# Properties predicted by machine learning for materials that may not exist (not calculations)

With ML-r²SCAN+rVV10 with HSE06 band edges, we obtain for C2/c SrSiO3(11-1) on R-3 MgPdF6(0001) an E$_{v}$(SrSiO$_{3}$) - E$_{v}$(MgPdF$_{6}$) of 2.3 eV.
With ML-r²SCAN+rVV10 with HSE06 band edges, we obtain for Pm-3m CsCl(110) on F-43m BeS(110), fit 2 an E$_{v}$(CsCl) - E$_{v}$(BeS) of -0.5 eV.